Machine-learning estimates, not calculations

{"formula": "cubic PdAs2(111)/rhombohedral Ge4As2Te7(0001) junction", "xc": "ML-r2SCAN+rVV10", "remark": "this method failed a lab check: work of separation", "work of separation per unit area [J m-2]": 0.9}
{"formula": "cubic TaC(100)/orthorhombic OsAs2(010) junction", "xc": "ML-r2SCAN+rVV10", "remark": "this method failed a lab check: work of separation", "work of separation per unit area [J m-2]": 1.45}